| Formula | Space group | Theory | Enthalpy of formation [eV/atom] |
|---|---|---|---|
| Zr₄NbV₃Zn₈ | Pca2₁ | ML-r2SCAN meta-GGA | -0.21 |
| SrMn3FeSiPd3 | Imm2 | ML-r2SCAN meta-GGA | -0.39 |
| Cs₂Au₂Sn | P4₂/mmc | ML-r2SCAN meta-GGA | -0.35 |
| CsCuZnSe₂ | P-1 | ML-r2SCAN+rVV10 | -0.83 |
| AgZnGaSe₃ | C222₁ | ML-r2SCAN+rVV10 | -0.61 |
| HoSbTe | C2/m | ML-r2SCAN+rVV10 | -1.23 |
| BaCo4F12 | I4/mmm | ML-r2SCAN+U | -2.54 |
| NbTe₂Ru₃S₇ | P1 | ML-r2SCAN meta-GGA | -0.65 |
| Rb₃HBrCl | Aem2 | ML-r2SCAN+rVV10 | -1.50 |
| Mg₂NBr | Pmm2 | ML-HSE06 hybrid DFT | -1.00 |
| LaInW₂O₈ | I-4 | ML-r2SCAN meta-GGA | -2.49 |
| SrCa₃Pd₈ | P3m1 | ML-r2SCAN meta-GGA | -0.67 |
| ZnSc₈Zr₉N₁₈ | R-3m | ML-r2SCAN meta-GGA | -1.97 |
| La₃TmHfZr₃ | Imm2 | ML-r2SCAN meta-GGA | 0.09 |
| FrKS | R-3m | ML-rev-vdW-DF2 | -1.08 |
| Ce2RbGeSbTe | P4mm | ML-r2SCAN meta-GGA | -1.12 |